Machine-learning estimates, not calculations

ML-estimated r2SCAN+rVV10 predicts that TaS₂(0001) [P6₃/mmc] with an ErMg(111) [Pm3̄m] overlayer has a work of separation of 3 J/m². ML-estimated r2SCAN+rVV10 gives Sr₃Ti₂O₇(001) [I4/mmm] with a PtGe₂(101) [Pnnm] overlayer (remark: this method failed a lab check: work of separation) a work of separation of 1.1 J/m². ML-estimated r2SCAN+rVV10 predicts that Y₂BiO₂(101) [I4/mmm] with a Li(110) [Im3̄m] overlayer has a work of separation of 1.5 J/m². ML-estimated r2SCAN+rVV10 gives Pm-3m LaPb3(111) on Fm-3m Pt(111) a work of separation of 3.1 J/m². ML-estimated r2SCAN+rVV10 gives MgF₂(101) [P4₂/mnm] with a XeF₂(101) [I4/mmm] overlayer a work of separation of 0.5 J/m². ML-estimated r2SCAN+rVV10 gives ScNiBi(110) [F4̄3m] with a LaAlO₃(112̄0) [R3̄c] overlayer a work of separation of 1.1 J/m². ML-estimated r2SCAN+rVV10 gives NbC(100) [Fm3̄m] with a ZrIr₃(100) [Pm3̄m] overlayer a work of separation of 3.8 J/m². ML-estimated r2SCAN+rVV10 predicts that AlGaAs₂(001) [P4̄m2] [zincblende (100)] with an Ir₂P(100) [Fm3̄m] overlayer (remark: this method failed a lab check: work of separation) has a work of separation of 3.1 J/m².